Output of a DFT surrogate for possibly hypothetical materials (not first-principles results).

formula, functional, remark, hole barrier from the first layer into the second [eV]
"Zn0.4375Mg0.5625Se/In0.5625Al0.4375As heterostructure, pseudomorphic on GaP(110)", ML-HSE06 with spin–orbit coupling, this method failed a lab check, -1.42